Surrogate-model predictions

Lu on In's site next to Mg on In's site in bixbyite In2O3 [Ia-3] was studied in ML-DFT-HSE06, where its E_bind for (Lu_In–Mg_In)[+] formed from Lu_In[0] + Mg_In[+] (isolated defects minus complex) equals 0.2 eV.
Within estimated DFT-HSE06, a complex of a tantalum substitutional on scandium and an interstitial chlorine atom in cubic scandium(III) oxide is found to have an E_bind for neutral defects (isolated defects minus complex) of 1.72 eV.
A complex of an interstitial copper atom and an interstitial iron atom in diamond (carbon) was studied in ML-estimated DFT-HSE06, where its E_bind for (Cu_i–Fe_i)[-] formed from Cu_i[-] + Fe_i[0] (isolated defects minus complex) equals 1.94 eV.
Within surrogate DFT-HSE06, a complex of an interstitial potassium atom and an interstitial sodium atom in hexagonal lanthanum(III) oxide [P-3m1] is found to have an E_bind for E_F at the CBM (isolated defects minus complex) of 0.1 eV.
A complex of a carbon substitutional on oxygen and a vacancy on the zirconium sublattice in monoclinic zirconium oxide was studied in estimated DFT-HSE06, where its E_bind for (C_O–V_Zr)[2-] formed from C_O[2+] + V_Zr[4-] (isolated defects minus complex) equals 3.85 eV.
Within surrogate DFT-r2SCAN, Cr migration by the interstitial mechanism in HfO2 [P21/c] (monoclinic, charge +1) is found to have a migration barrier of 2.9 eV.
Within ML-estimated DFT-HSE06, a complex of a silicon substitutional on phosphorus and an interstitial nickel atom in indium(III) phosphide (remark: shallow levels aren't counted) is found to have an acceptor level (0/-) above E_v of 0.8 eV.
Within estimated DFT-HSE06, a complex of an aluminum substitutional on germanium and a carbon substitutional on germanium in argutite (germanium oxide) is found to have an E_bind for E_F at the VBM (isolated defects minus complex) of 0.75 eV.